GdAu2In [Fm-3m]
functional: ML-PBEsol+SOC
room-temperature resistivity: 29.3 μΩ·cm

Cu3Tl [Pmmn]
functional: ML-r²SCAN
room-temperature resistivity: 8.5 μΩ·cm

Fe3Co3Pt2 [R-3m]
functional: ML-PBEsol+SOC
room-temperature resistivity: 5.6 μΩ·cm

KCoH3 [P63/mmc]
functional: ML-r²SCAN
room-temperature resistivity: 22.8 μΩ·cm

Mg2AlCu2Sn4Ge4B2 [I4/mmm]
functional: ML-r²SCAN
room-temperature resistivity: 33.7 μΩ·cm

LaMgPdZn2 [Imm2]
functional: ML-GGA-PBEsol
room-temperature resistivity: 24.6 μΩ·cm

Ho2Ni3Ga5 [Ibam]
functional: ML-r²SCAN
room-temperature resistivity: 40.7 μΩ·cm

InGeSb [Pbcn]
functional: ML-r²SCAN
room-temperature resistivity: 53 μΩ·cm

La2Hf2Zn5Rh11 [Pmmm]
functional: ML-r²SCAN
room-temperature resistivity: 23.2 μΩ·cm

LaCo3Pt2 [P6/mmm]
functional: ML-GGA-PBEsol
room-temperature resistivity: 25.2 μΩ·cm

Ba6Nb2Al3Zn18Pt3 [I4mm]
functional: ML-r²SCAN
room-temperature resistivity: 90 μΩ·cm

PrZn2Pt3 [P6/mmm]
functional: ML-r²SCAN
room-temperature resistivity: 19.0 μΩ·cm

Sr2Ca2Au3 [R-3m]
functional: ML-GGA-PBEsol
room-temperature resistivity: 31.7 μΩ·cm

Na4Bi12H5Pd3Rh [Cmcm]
functional: ML-r²SCAN
room-temperature resistivity: 75 μΩ·cm

Ag3Te2 [I4/mmm]
functional: ML-PBEsol+SOC
room-temperature resistivity: 30.9 μΩ·cm

BaIrIn6 [Immm]
functional: ML-r²SCAN
room-temperature resistivity: 26.2 μΩ·cm

BaZnGe [P63/mmc]
functional: ML-PBEsol+SOC
room-temperature resistivity: 79 μΩ·cm

CrPt5As [P4/mmm]
functional: ML-PBEsol+SOC
room-temperature resistivity: 30.9 μΩ·cm

Mg7Co5Cu7Pt8 [Cmcm]
functional: ML-r²SCAN
room-temperature resistivity: 14.9 μΩ·cm

RhPt3Bi8 [P-62m]
functional: ML-r²SCAN
room-temperature resistivity: 28.2 μΩ·cm

V8GaC4 [P63/mmc]
functional: ML-GGA-PBEsol
room-temperature resistivity: 53 μΩ·cm

Sm2Ga3Pt2 [P-6m2]
functional: ML-PBEsol+SOC
room-temperature resistivity: 43.5 μΩ·cm

Sc4TaN5 [C2/m]
functional: ML-r²SCAN
room-temperature resistivity: 21.5 μΩ·cm

LiRuZnSb [F-43m]
functional: ML-r²SCAN
room-temperature resistivity: 28.7 μΩ·cm